Compound & Space group & Functional & Elastic shear modulus [GPa] \\
\hline
Mg4PdSn2Au & I4/mmm & ML-r2SCAN & 17.2 \\
V7Ga6Pd & P6/mmm & ML-r2SCAN & 86 \\